Rough figures, taken from calculations and perturbed at random

- baddeleyite-type hafnium oxide, Al_Hf-N_O complex: approximate HSE06 hybrid DFT association energy for Al_Hf (q = -1) + N_O (q = +4) ⇌ (Al_Hf–N_O) (q = +3) (positive = bound) 2.85 eV
- diamond cubic Si [Fd-3m], B on Si's site next to Pt on Si's site: approximate HSE06 hybrid DFT association energy for B_Si (q = -1) + Pt_Si (q = 0) ⇌ (B_Si–Pt_Si) (q = -1) (positive = bound) 0.4 eV